# Learned estimates of DFT results for known or invented materials (not calculations)

At the ML-r2SCAN level, MgTiRh (I4/mmm, No. 139) shows a real permittivity ε′ at 633 nm of 0.2.
At the ML-r2SCAN+rVV10 level, Mg7Ti2Ga2Bi2N3 (I4/mmm, No. 139) shows a real permittivity ε′ at 633 nm of 7.3.
At the ML-r2SCAN level, NbNiZn (P63/mmc, No. 194) shows a real permittivity ε′ at 633 nm of -3.9.
According to ML-r2SCAN, Ta5AlZnCu (P-6m2, No. 187) has a real permittivity ε′ at 633 nm of 1.4.
According to ML-r2SCAN, TlZn2Se2 (I4/mmm, No. 139) has a real permittivity ε′ at 633 nm of 7.8.
At the ML-r2SCAN level, TaRh2P2 (P-3m1, No. 164) shows a real permittivity ε′ at 633 nm of 4.8.
At the ML-r2SCAN level, ZnPd2Al5 (Immm) shows a real permittivity ε′ at 633 nm of -7.8.
At the ML-r2SCAN level, MgLaSn6 (P4/mmm, No. 123) shows a real permittivity ε′ at 633 nm of -25.9.
According to ML-r2SCAN, Y2PtSi2 (C2/m, No. 12) has a real permittivity ε′ at 633 nm of 5.0.
According to ML-r2SCAN, Zn3In3Ga8 (Cm, No. 8) has a real permittivity ε′ at 633 nm of -40.5.
According to ML-r2SCAN, Y6RuGa2 (P-62m, No. 189) has a real permittivity ε′ at 633 nm of 0.0.
According to ML-r2SCAN, Be6Zn2GaPt2 (Cmcm, No. 63) has a real permittivity ε′ at 633 nm of -5.7.
According to ML-r2SCAN, Zn2NiP (Amm2, No. 38) has a real permittivity ε′ at 633 nm of 1.7.
According to ML-r2SCAN, Fe2Zn (Cmcm, No. 63) has a real permittivity ε′ at 633 nm of -4.6.
According to ML-r2SCAN, ScZr2Cu4Si4 (Immm, No. 71) has a real permittivity ε′ at 633 nm of 10.1.
At the ML-r2SCAN level, Li2Sm2Au3 (Cmcm) shows a real permittivity ε′ at 633 nm of -9.5.
According to ML-r2SCAN, Sr3Hf3ScZn6Ga3Ru3 (P4/mmm, No. 123) has a real permittivity ε′ at 633 nm of 2.9.
According to ML-r2SCAN, Hf6RhSe2 (P-62m, No. 189) has a real permittivity ε′ at 633 nm of -1.6.
At the ML-r2SCAN level, WMoNiB2 (Imm2, No. 44) shows a real permittivity ε′ at 633 nm of 4.4.
At the ML-r2SCAN level, Y2ScPd2 (P4/mbm, No. 127) shows a real permittivity ε′ at 633 nm of -5.3.
At the ML-r2SCAN level, Nb4Ni9SnB2Ru5Au (R-3m, No. 166) shows a real permittivity ε′ at 633 nm of 4.2.
According to ML-r2SCAN, Mn2WSn (Fm-3m, No. 225) has a real permittivity ε′ at 633 nm of 4.7.
According to ML-r2SCAN, La2MgNi3Sn4 (P-4m2, No. 115) has a real permittivity ε′ at 633 nm of 1.5.
According to ML-r2SCAN, Rh3Zn3Ga8 (Immm, No. 71) has a real permittivity ε′ at 633 nm of 0.4.